MnO(100) (Fm-3m) deposited on Al2Ge2O7(110) (C2/c) by ML-r2SCAN+rVV10 (remark: this method failed a lab check) → ideal work of separation (W_sep) 1.16 J m⁻²
Al2O3(100) (C2/m) deposited on TiPtGe(110) (F-43m), lattice match 2 by ML-r2SCAN+rVV10 (remark: this method failed a lab check) → ideal work of separation (W_sep) 0.88 J m⁻²
AlAs(100) (F-43m) deposited on HfN(100) (Fm-3m) by ML-r2SCAN+rVV10 (remark: this method failed a lab check) → ideal work of separation (W_sep) 1.78 J m⁻²
Fddd TiGe2(111) on Cmc21 Rb2S3(110) by ML-r2SCAN+rVV10 (remark: this method failed a lab check) → ideal work of separation (W_sep) 0.50 J m⁻²